Surrogate-model predictions

- BaZnF4(010) with a TiN(100) overlayer: ML-estimated r2SCAN+rVV10 (remark: this method failed a lab check: work of separation) interface separation energy 0.6 J/m2
- CaPtO3(001) with a WSi2(001) overlayer: ML-estimated r2SCAN+rVV10 (remark: this method failed a lab check: work of separation) interface separation energy 2 J/m2